Values estimated by a neural network (not simulated directly):

| Crystal | Functional | Interface energy [J/m²] |
|---|---|---|
| AlSb (001) with a HfPd3 overlayer | ML-r2SCAN meta-GGA | 0.7 |
| AlGaN2 (0001) with a WB2 overlayer | ML-r2SCAN meta-GGA | 1.1 |
| Cd2SeTe (001) with a Rh2P overlayer | ML-r2SCAN meta-GGA | 1.1 |
| ZnO (000-1) with a PdB2 overlayer | ML-r2SCAN meta-GGA | -0.1 |
| AlGaN2 (0001) with a ScRh overlayer | ML-r2SCAN meta-GGA | 1.2 |
| Ga2AsSb (001) with a WB2 overlayer | ML-r2SCAN meta-GGA | 1.7 |
| AlGaSb2 (001) with a Pd2B overlayer | ML-r2SCAN meta-GGA | 0.1 |
| GaN (000-1) with a LaSe overlayer | ML-r2SCAN meta-GGA | 1.3 |
| InGaP2 (110) with a Rh2P overlayer | ML-r2SCAN meta-GGA | 0.8 |
| HfSi on GaSb(001) | ML-r2SCAN meta-GGA | 1.2 |
| 4H-SiC (0001) with an ErS overlayer | ML-r2SCAN meta-GGA | 1.5 |
| diamond (111) with a Eu overlayer | ML-r2SCAN meta-GGA | 2.7 |
| PtGe on GaN(000-1) | ML-r2SCAN meta-GGA | 1.4 |
| AlGaAs2 (110) with a Lu overlayer | ML-r2SCAN meta-GGA | -2.6 |
| α-Ga2O3 (0001) with a WGe2 overlayer | ML-r2SCAN meta-GGA | 1.5 |
| AlAs (001) with a TiIr overlayer | ML-r2SCAN meta-GGA | 0.9 |
| Ga2AsSb (110) with a NbIr overlayer | ML-r2SCAN meta-GGA | 0.8 |
| CdTe (110) with a Ca5Si3 overlayer | ML-r2SCAN meta-GGA | -1.2 |
| diamond (111) with a La2Ni3 overlayer | ML-r2SCAN meta-GGA | 2.7 |
| c-BN (001) with a RhSi overlayer | ML-r2SCAN meta-GGA | 4.2 |
| NbSn2 on AlN(000-1) | ML-r2SCAN meta-GGA | 2.1 |
| Cd2SeTe (001) with an YPt2 overlayer | ML-r2SCAN meta-GGA | 0.1 |
| GaN (0001) with a Hf5Ge3 overlayer | ML-r2SCAN meta-GGA | 0.6 |
| InP (110) with a NbCr2 overlayer | ML-r2SCAN meta-GGA | 0.4 |